Properties predicted by machine learning for possibly hypothetical materials (not calculations)

- C12H14N2O3S in R-3m: ML-r²SCAN+rVV10 mean electron mass 6 m_e
- orthorhombic Ra4LaCrTi4O15 in Cmmm: ML-r²SCAN+U mean electron mass 1.1 m_e
- orthorhombic bismuth bromide in P212121: ML-r²SCAN+rVV10 mean electron mass 1.6 m_e
- tetragonal K5Ca3ScO7 in I-4c2: ML-r2SCAN meta-GGA mean electron mass 0.5 m_e
- orthorhombic Ba2GeS3F2 in Pnma: ML-r2SCAN meta-GGA mean electron mass 1.3 m_e
- monoclinic CsK3Cu2Sn2 in Pm: ML-r2SCAN meta-GGA mean electron mass 0.7 m_e
- Li6Mo2O7BrF3 in P3m1: ML-r2SCAN meta-GGA mean electron mass 7 m_e
- triclinic Rb2Gd3Nb2Si6O22 in P-1: ML-r2SCAN meta-GGA mean electron mass 20 m_e
- orthorhombic Na2Au2SeS in Amm2: ML-r2SCAN meta-GGA mean electron mass 0.4 m_e
- monoclinic C14H10BrN3Pt in C2/c: ML-r²SCAN+rVV10 mean electron mass 5 m_e
- Ba2CoCuTe4S16 in P21: ML-r²SCAN+U mean electron mass 4 m_e
- monoclinic BiAlTe3 in Cc: ML-r²SCAN+rVV10 mean electron mass 0.4 m_e